A fitted model's guesses for known or invented materials:

a-Al₄₂Co₂₄Ta₄H₃₀ / ML-DFT (r2SCAN) (remark: a learned potential made the glass) / density: 5.2 g/cm³